Estimates, from a fitted model

Columns: ML-estimated stiffness coefficient C33 [GPa]; ML-estimated compression modulus [GPa]; ML-estimated mean atomic volume [Å³]; ML-estimated thermal conductivity k [W m⁻¹ K⁻¹]; ML-estimated ΔH_f [eV/atom]
Cd₃BiAs₆: 80, 44.2, 25.4, 1.20, -0.06
Te0.4W0.6O2: 100, 61, 14.78, 2.84, -1.76
ErNb₂: 160, 107, 21.4, 13.5, -0.02
MnPd₅As: 220, 147, 15.12, 23.1, -0.38
CoCS₃: 74, 43.3, 16.84, 3.97, -0.20
La₂Sn: 90, 48.1, 33.5, 3.06, -0.72
Ho₀.₄Tm₀.₆: 78, 43.9, 30.5, 10.0, -0.09
H₁.₄Al₀.₆: 64, 24.2, 10.87, 13.2, 0.03
RbMnI₃: 33, 13.9, 38.9, 0.59, -1.18
Si₀.₈Ag₀.₂: 150, 92, 18.40, 9.2, 0.07
NdFe₂Si₂: 200, 116, 16.00, 14.1, -0.58
MgS2: 120, 68, 18.75, 4.64, -1.17
ZnHg₉Se₆Cl₈: 54, 27.7, 26.6, 0.356, -0.63
Mg₀.₀₅₆₇Zn₀.₀₀₆₃Zr₀.₀₆₃Al₀.₈₇₄N: 330, 188, 10.83, 9.7, -1.61
Ir₀.₆₁Co₀.₃₉O₂: 509, 249, 10.38, 29.3, -0.97
VFeS₄: 90, 52, 17.58, 4.76, -0.72